These calculated values have been blurred a little, so none is exact

approximate HSE06 hybrid DFT run on periclase (MgO), aluminum-for-magnesium substitution neighboring a nitrogen-for-oxygen substitution finished: binding energy (positive if they attract) (Al_Mg(+1) + N_O(-1) → Al_Mg–N_O(0)) = 0.73 eV